{"compound": "TiZrGe", "space_group": "P-62m, no. 189", "method": "ML-r²SCAN", "imaginary dielectric function ε2 (interband only) at 1.5 eV": 32.2}